Compound	Space group	Case	Method	E_vac − EF [eV]
orthorhombic ZrWB4	No. 55	(010) surface plane	ML-DFT (r2SCAN)	4.69
orthorhombic Hf5C4N	No. 71	(114) surface plane	ML-DFT (r2SCAN)	3.41